Pd9Ni4Al4MnSr12 (No. 25) was studied in ML-r2SCAN, where its ε2^inter(5 eV) equals 3.42.

Within ML-r2SCAN, Al3Pt7 (No. 12) is found to have an ε2^inter(5 eV) of 6.79.